We used a machine-learned model to estimate what the named method would give for every value below; these are not calculations or measurements. Some random noise has been added.

If you need the interface segregation energy (lowest-energy interface site minus semiconductor bulk site) for the IrSi/Si(110) heterointerface hosting one S atom in an interstitial position (remark: an idealized interface), ML-estimated r2SCAN gives about -1.5 eV.
In ML-estimated r2SCAN, the segregation energy (negative when the best interface site is more stable than a site inside the semiconductor) associated with the Ta<sub>5</sub>Si<sub>3</sub>/SiGe(100) interface with one Sb atom in place of a host Si atom (remark: an idealized interface) is -0.5 eV.
For the Ga_Si substitutional defect at the interface between WGe<sub>2</sub> and Si(111) (remark: an idealized interface), the segregation energy (dopant energy at the best interface site minus that inside the semiconductor) expected from ML-estimated r2SCAN is about -0.5 eV.
The ML-estimated r2SCAN functional places the solute segregation energy (energy with the dopant at its preferred interface site less that with it in the semiconductor) for C substituting for Si where Ta<sub>2</sub>C meets Si(100) (remark: an idealized interface) at -0.54 eV.
With ML-estimated r2SCAN, the interfacial segregation energy for the Pd_i defect at an interface site in the RuO<sub>2</sub>/SiGe(100) stack (remark: an idealized interface) is about -1.5 eV.
We report the ML-estimated r2SCAN dopant segregation energy (positive if the dopant prefers the semiconductor interior to every interface site) for an extra Na atom between lattice sites in the interfacial region of a-Hf<sub>0.6</sub>Mg<sub>0.4</sub>O<sub>1.6</sub>/Si(100) (remark: an idealized interface; a learned potential made the glass) as -3.14 eV.
System: the LaSi/SiGe(100) heterointerface hosting an extra Mo atom between lattice sites (remark: an idealized interface); functional: ML-estimated r2SCAN; dopant segregation energy (positive if the dopant prefers the semiconductor interior to every interface site): -0.8 eV.
This section concerns a single Cl interstitial at the buried interface of Zr<sub>5</sub>Ge<sub>3</sub> (Mn5Si3 type)-covered Si(110) (remark: an idealized interface), whose bulk-to-interface transfer energy (dopant energy at the best interface site minus that in the semiconductor) in ML-estimated r2SCAN is about -3.6 eV.
In ML-estimated r2SCAN, the segregation energy (best interface site versus semiconductor bulk, negative values favour pile-up) associated with the Zr<sub>5</sub>Ge<sub>3</sub>/Ge(110) interface with an extra Ni atom between lattice sites (remark: an idealized interface) is -1.9 eV.
If you need the segregation energy (minimum dopant energy over interface sites minus its energy within the semiconductor) for one F atom in an interstitial position placed at the Al-on-Si(110) interface (remark: an idealized interface), ML-estimated r2SCAN gives -1.9 eV.
